# Neural-network predictions for possibly hypothetical materials

We ran ML-r2SCAN with HSE06's shift on 84.4SiO2-15.6Bi2O3 glass (mol%) (remark: a learned potential made the glass; this method failed a lab check) and found that its estimated Tauc gap is 4.6 eV.
When 73HfO2-17GeO2-10SiO2 glass (mol%) is calculated with ML-r2SCAN with HSE06's shift (remark: a learned potential made the glass; this method failed a lab check), the estimated Tauc gap is 5.5 eV.
When 90.7TeO2-9.3Ta2O5 glass (mol%) is calculated with ML-r2SCAN with HSE06's shift (remark: a learned potential made the glass; this method failed a lab check), the estimated Tauc gap is 3.6 eV.
When amorphous As61Ni20Lu19 oxynitride with 58% N is calculated with ML-r2SCAN with HSE06's shift (remark: a learned potential made the glass; this method failed a lab check), the estimated Tauc gap is 2.9 eV.
We ran ML-r2SCAN with HSE06's shift on amorphous B46Sb38Ca16 oxide (remark: a learned potential made the glass; this method failed a lab check) and found that its estimated Tauc gap is 4.1 eV.
We ran ML-r2SCAN with HSE06's shift on Ge42Sb24Ga28As6 glass (remark: a learned potential made the glass; this method failed a lab check) and found that its estimated Tauc gap is 0.5 eV.
We ran ML-r2SCAN with HSE06's shift on 67.6Nb2O5-12.6B2O3-19.8HfO2 glass (mol%) (remark: a learned potential made the glass; this method failed a lab check) and found that its estimated Tauc gap is 4.2 eV.
When 47.5Ta2O5-22Nb2O5-30.5SrO glass (mol%) is calculated with ML-r2SCAN with HSE06's shift (remark: a learned potential made the glass; this method failed a lab check), the estimated Tauc gap is 4.5 eV.
We ran ML-r2SCAN with HSE06's shift on 89.5SiO2-10.5Y2O3 glass (mol%) (remark: a learned potential made the glass; this method failed a lab check) and found that its estimated Tauc gap is 6.7 eV.
We ran ML-r2SCAN with HSE06's shift on amorphous Sn72Ni28 oxide (remark: a learned potential made the glass; this method failed a lab check) and found that its estimated Tauc gap is 2.3 eV.
When 71.8SiO2-15.4K2O-12.8P2O5 glass (mol%) is calculated with ML-r2SCAN with HSE06's shift (remark: a learned potential made the glass; this method failed a lab check), the estimated Tauc gap is 6.8 eV.
We ran ML-r2SCAN with HSE06's shift on amorphous Bi79Ta11W10 oxide (remark: a learned potential made the glass; this method failed a lab check) and found that its estimated Tauc gap is 3.4 eV.